Machine-learning estimates, not calculations

Compound; Theory; Remark; Ideal work of separation (W_sep) [J/m2]
Cu3TaS4(110) (P-43m)/PbSe(110) (Fm-3m) interface; ML-estimated r2SCAN+rVV10; -; 0.75
Cmcm Fe3Al2Si4(001) on Fm-3m LiCl(100); ML-estimated r2SCAN+rVV10; this method failed a lab check: work of separation; 0.53
Ni3Ge(111) (Pm-3m)/Ag(111) (Fm-3m) interface; ML-estimated r2SCAN+rVV10; -; 2.61
Fm-3m Au(100) on Cmcm ScGe(111); ML-estimated r2SCAN+rVV10; -; 2.33
F-43m HfPdSn(110) on F-43m BP(110); ML-estimated r2SCAN+rVV10; -; 2.45
CuS(0001) (P6_3/mmc)/RbLaO2(0001) (R-3m) interface; ML-estimated r2SCAN+rVV10; this method failed a lab check: work of separation; 0.58
Pm-3m MgAu(110) on P42/mnm TiO2(110); ML-estimated r2SCAN+rVV10; this method failed a lab check: work of separation; 1.24
In(001) (I4/mmm)/ScNi2(111) (Fd-3m) interface; ML-estimated r2SCAN+rVV10; -; 2.63
RbErS2(10-14) (R-3m)/BaTiO3(210) (P4mm) interface; ML-estimated r2SCAN+rVV10; -; 1.43
TbAs(100) (Fm-3m)/MoSi2(001) (I4/mmm) interface; ML-estimated r2SCAN+rVV10; -; 1.54
NbSe2(0001) (P6_3/mmc)/TbAs(100) (Fm-3m) interface; ML-estimated r2SCAN+rVV10; -; 0.8
CuMnAs(100) (P4/nmm)/Zr3AlN(001) (Cmcm) interface; ML-estimated r2SCAN+rVV10; -; 2.76